{"compound": "Ti3MoIn4", "space_group": "I4/mmm", "method": "ML-PBEsol", "modulus of elasticity in shear [GPa]": 55}
{"compound": "KH3F4", "space_group": "R-3c, no. 167", "method": "ML-r2SCAN, quasi-harmonic to first order", "r²SCAN orientation-averaged coefficient of linear thermal expansion at room temperature [ppm/°C]": 33}
{"compound": "Sr2MgTeO6", "space_group": "Fm-3m", "method": "ML-r2SCANh", "static εr": 15}
{"compound": "MgCsP2Se6 (0001)", "space_group": "P312, no. 149", "method": "ML-r2SCAN+rVV10", "IP [eV]": 4.2}
{"compound": "interface of Ca0.5Sr0.5TiO3 with Ca0.5Ba0.5SnO3, strained to CaTiO3 (001)", "method": "an ML model of a dielectric-dependent hybrid+SOC", "remark": "this method failed a lab check", "valence-band offset (Sr0.5Ca0.5TiO3 minus Ba0.5Ca0.5SnO3) [eV]": 0.9}
{"compound": "NiMo3P2O14", "space_group": "P21/m", "method": "ML-r2SCAN", "K0 [GPa]": 74}
{"compound": "CuRb2Br4", "space_group": "C2/m, no. 12", "method": "ML-r2SCAN+U", "estimated band gap [eV]": 1.1}
{"compound": "YF3", "space_group": "P6_3/m, no. 176", "system": "hydrogen at an interstitial site (H_i), in the growth that favours it most", "method": "ML-r2SCAN with HSE06 band edges", "remark": "further charges may be stable", "E_form (EF at midgap) [eV]": 1.8}
{"compound": "SnNi2 (10-10)", "space_group": "P6_3/mmc, no. 194", "method": "an ML model of the study of adsorption in HSE06 (starting from r2SCAN's structures)", "HSE06 ΔE_ads(N) [eV]": 0.6}
{"compound": "film of AgMg(110) on zirconia(001) (tetragonal zirconia type)", "method": "ML-r2SCAN+rVV10 with HSE06 band edges", "Schottky barrier to the conduction band [eV]": 0.8}
{"compound": "Te-As-Ge glass (17 at.% As and 8 at.% Ge, balance Te)", "method": "ML-HSE06", "remark": "a learned potential made the glass", "estimated electronic band gap ignoring tail states [eV]": 1.3}
{"compound": "Ga2CaO4", "space_group": "Ama2, no. 40", "system": "at 300 K", "method": "ML-r2SCAN", "phonon thermal conductivity of the isotopically pure crystal [W/m-K]": 2.2}
{"compound": "Bi3Ca/a-HfO2, with 2 O/nm² at the interface", "method": "ML-r2SCAN", "remark": "a learned potential made the glass", "rigid work of separation [J m-2]": 2.3}
{"compound": "VLaO4 (1 0 -2)", "space_group": "P2_1/c, no. 14", "method": "ML-r2SCAN", "surface energy per unit area [J m-2]": 0.6}
{"compound": "Si21.7Al12.4Y4.6O46N15.3 glass", "method": "ML-HSE06", "remark": "a learned potential made the glass", "estimated band gap including tail states [eV]": 4.6}
{"compound": "In2Sc3N5", "space_group": "Cmcm, no. 63", "system": "indium self-interstitial (In_i)", "method": "ML-HSE06", "remark": "further charges may be stable", "(0/1+) level relative to the valence band maximum [eV]": 1.7}
{"compound": "dirhodium phosphide/aluminum nitride (0001)", "method": "ML-r2SCAN with HSE06 band edges", "remark": "this method failed a lab check", "Schottky barrier to the conduction band [eV]": 2.2}
{"compound": "Hg2GeTe4", "space_group": "I-4, no. 82", "system": "at 300 K", "method": "ML-r2SCAN+rVV10", "phonon thermal conductivity of the isotopically pure crystal [W/m-K]": 1.1}
{"compound": "barium monosilicide/AlGaAs2(001)", "method": "ML-r2SCAN", "interface energy [J m-2]": -0.6}
{"compound": "TaScO3S", "space_group": "P4/nmm, no. 129", "method": "ML-r2SCAN", "static εr": 32}
{"compound": "Au2PtMg (0 0 1)", "space_group": "Pmmn, no. 59", "method": "ML-r2SCAN", "work function Φ [eV]": 4.9}
{"compound": "monolayer WSSe (Se side down) on NiAl(110)", "method": "ML-r2SCAN+rVV10 with HSE06 band edges", "remark": "this method failed a lab check", "Schottky barrier to the conduction band [eV]": 1.1}
{"compound": "amorphous Si74Mg26 oxynitride with 40% N", "method": "ML-r2SCAN+rVV10", "remark": "a learned potential made the glass", "Young's modulus E [GPa]": 141}
{"compound": "Pm-3m PdCu3(100)/Cmc2_1 strontium bismuth tantalate (100)", "method": "ML-r2SCAN+rVV10", "remark": "this method failed a lab check", "work of separation per unit area [J m-2]": 1.6}